Formula  Space group  System  Functional  Remark  Result
CuGaSeS  I2₁2₁2₁  Pd at the Ga position  an ML model of the study of a defect (r2SCAN, against HSE06's band edges)  further charges may be stable  defect formation enthalpy at mid-gap E_F under the growth conditions most favourable to the defect 1.15 eV
Ac₂NHTe  I4̄m2  vacant N site, in the growth that favours it most  ML-r2SCAN with HSE06 band edges  further charges may be stable  energy of defect formation with the Fermi level at the gap centre -0.64 eV